Learned estimates of DFT results for materials that may not exist

CaYCuTeSe2 (Cmcm), V_{Cu}
functional: ML-r2SCAN+rVV10 with HSE06 band edges
remark: further charges may be stable
acceptor ionization energy (-/0): 0.0 eV

Ca5MnS6 (C2/m), Mn on Ca's site
functional: ML-DD-RSH-CAM
remark: further charges may be stable
acceptor ionization energy (-/0): 3.5 eV

Al2Cd5Si2S10 (P-1), interstitial Si
functional: ML-DFT-HSE06
remark: further charges may be stable
acceptor ionization energy (-/0): 1.6 eV

Ba3InSe4Br (I4/mcm), W_{In}
functional: ML-r2SCAN+rVV10 with HSE06 band edges
remark: further charges may be stable
acceptor ionization energy (-/0): 2.7 eV

Te3Pd2SeO10 (C2/c), O_{i}
functional: ML-r2SCAN+rVV10 with HSE06 band edges
remark: further charges may be stable
acceptor ionization energy (-/0): 1.2 eV

CsSc9Hf5S24 (P1), V_{Hf}
functional: ML-r2SCAN+rVV10 with HSE06 band edges
remark: further charges may be stable
acceptor ionization energy (-/0): 1.0 eV

NbSiAgPtS5 (Pnma), S vacancy
functional: ML-DFT-HSE06
remark: further charges may be stable
acceptor ionization energy (-/0): 0.9 eV

Zn2HgSnTe2Se2 (C2), Li_{Hg}
functional: ML-r2SCAN+rVV10 with HSE06 band edges
remark: further charges may be stable
acceptor ionization energy (-/0): 0.0 eV

BaNd2O4 (Fd-3m), Ba_{Nd}
functional: ML-r2SCAN with HSE06 band edges
remark: further charges may be stable; 4f levels left out
acceptor ionization energy (-/0): 0.9 eV

CuAlSe2 (I-42d), Co on Al's site
functional: ML-r2SCAN with HSE06 band edges
remark: further charges may be stable
acceptor ionization energy (-/0): 0.7 eV

CaSi(BO3)2 (R-3), Al_{Si}
functional: ML-r2SCAN with HSE06 band edges
remark: further charges may be stable
acceptor ionization energy (-/0): 1.7 eV

TiO2 (P2_1/c), Hf_{Ti}
functional: ML-r2SCAN with HSE06 band edges
remark: further charges may be stable
acceptor ionization energy (-/0): 3.9 eV

LaCuO2 (R-3m), N on O's site
functional: ML-DFT-HSE06
remark: further charges may be stable
acceptor ionization energy (-/0): 1.6 eV

PbZrMoO6 (R3m), N_{O}
functional: ML-r2SCAN with HSE06 band edges
remark: further charges may be stable
acceptor ionization energy (-/0): 1.0 eV

BeO (P6_3mc), V_{Be}
functional: ML-DFT-HSE06
remark: further charges may be stable
acceptor ionization energy (-/0): 1.7 eV

Ca3TeSe2 (Cc), V_{Te}
functional: ML-DD-RSH-CAM
remark: further charges may be stable
acceptor ionization energy (-/0): 4.1 eV

KTbZnSe3 (Cmcm), Fe on Zn's site
functional: ML-DFT-HSE06
remark: further charges may be stable; 4f levels left out
acceptor ionization energy (-/0): 2.2 eV

La2Si2O7 (P-1), F_{O}
functional: ML-r2SCAN with HSE06 band edges
remark: further charges may be stable
acceptor ionization energy (-/0): 5.2 eV

Ra3In2Ga2N6 (C2/m), Si_{N}
functional: ML-DFT-HSE06
remark: further charges may be stable
acceptor ionization energy (-/0): 1.2 eV

Ga4As3P (P-43m), Co on Ga's site
functional: ML-DD-RSH-CAM
remark: further charges may be stable
acceptor ionization energy (-/0): 0.1 eV

YBiSeS2 (R3m), V_{Y}
functional: ML-DFT-HSE06
remark: further charges may be stable
acceptor ionization energy (-/0): 0.4 eV

Li2CN2 (I4/mmm), Y_{Li}
functional: ML-DD-RSH-CAM
remark: further charges may be stable
acceptor ionization energy (-/0): 6.0 eV

ordered Sc2Se0.5S2.5 (C2/m), N_{Se}
functional: ML-DFT-HSE06
remark: further charges may be stable
acceptor ionization energy (-/0): 0.1 eV

Nb3SBr7 (P3m1), Br vacancy
functional: ML-DD-RSH-CAM
remark: further charges may be stable
acceptor ionization energy (-/0): 1.7 eV